## tetragonal TaNi2Ru (111) surface in P4/mmm, no. 123
ML-r2SCAN meta-GGA results
E_vac − E_F: 4.98 eV

## (SnO2)0.58(ZnO)0.28(HfO2)0.14 glass
ML-r2SCAN+rVV10 results
remark: a learned potential made the glass
mass density ρ_m: 6.86 g/cc

## (SiO2)0.629(La2O3)0.124(HfO2)0.247 glass
ML-r2SCAN with HSE06's shift results
remark: a learned potential made the glass; this method failed a lab check
predicted optical band gap E_g from the Tauc plot: 6.26 eV

## Ca6Eu2Al4O15 in C2
ML-r2SCAN meta-GGA results
electron band mass: 33 m0

## monoclinic Pd3IrC4 (010) surface in C2/m, no. 12
ML-r2SCAN meta-GGA results
E_vac − E_F: 4.73 eV

## orthorhombic ordered BaSi0.25Ge0.75Ag2S4 (011) surface in I222, no. 23, from the bulk band edges
ML-r2SCAN meta-GGA results
VBM depth below vacuum: 4.03 eV

## tetragonal Rb2ZnSiTe4 in I-42m, no. 121, at 300 K
ML-r2SCAN+rVV10 results
lattice thermal conductivity without isotope scattering: 1.32 W/m-K

## monolayer phosphorene on TiSe2
ML-r2SCAN+rVV10 results
unrelaxed W_sep: 0.29 J/m2